cubic Lu<sub>2</sub>Si<sub>2</sub>O<sub>7</sub> (Fd-3m, No. 227) was studied in ML-r²SCAN, where its electronic permittivity equals 3.82. Within ML-r2SCAN+rVV10 with HSE06 band edges, 1L HfS<sub>2</sub> on an Ag (100) electrode (remark: this method failed a lab check) is found to have an electron barrier of 0.25 eV. the rhombohedral Hf<sub>2</sub>MnAl<sub>3</sub> (02-21) surface (R-3m, No. 166) was studied in an ML model of the study of adsorption in HSE06 (starting from r2SCAN's structures), where its adsorption energy of OH by HSE06 equals -1.82 eV. Within an ML model of the study of a defect (r2SCAN+rVV10, against HSE06's band edges), Al in an interstitial position (Al<sub>i</sub>) in orthorhombic K<sub>3</sub>InAs<sub>2</sub> (Ibam, No. 72) (remark: further charges may be stable) is found to have a defect's formation energy in mid-gap, under the growth that favours it of 1.69 eV. mullite-type Bi<sub>2</sub>Al<sub>4</sub>O<sub>9</sub> was studied in ML-r²SCAN, where its mean linear thermal expansion at 300 K equals 4.7 ppm/K. a β-Al<sub>1.25</sub>In<sub>0.25</sub>Ga<sub>0.5</sub>O<sub>3</sub>/β-(Al<sub>0.75</sub>Ga<sub>0.25</sub>)<sub>2</sub>O<sub>3</sub> heterostructure, pseudomorphic on β-Al<sub>0.5</sub>Ga<sub>1.5</sub>O<sub>3</sub>(−201) was studied in an ML model of a dielectric-dependent hybrid with spin–orbit coupling (remark: this method failed a lab check), where its hole barrier from the first layer into the second equals 0.33 eV. Within ML-r2SCAN+rVV10, the monoclinic Rb<sub>2</sub>PbSeS (101) surface (P2<sub>1</sub>/m, No. 11) is found to have an ionization potential of 3.50 eV. Within ML-PBEsol with spin–orbit coupling, TaPt2B (P6222) is found to have a resistivity at 300 K of 86 μΩ cm. Ti2Ni2Pt (P4/mbm) was studied in ML-r²SCAN, where its bulk modulus equals 202 GPa. Within ML-r²SCAN, Zn6Fe6Si4B18Rh3 (Cm) is found to have a plasma frequency of 1.72 eV. Within ML-r²SCAN, cubic AlSi<sub>4</sub>S<sub>8</sub> (F-43m, No. 216) is found to have an estimated band gap of 0.00 eV. trigonal Zr<sub>8</sub>ScTi<sub>7</sub>N<sub>8</sub> (P-3m1, No. 164) was studied in ML-r²SCAN, where its resistivity at 300 K equals 53 μΩ cm.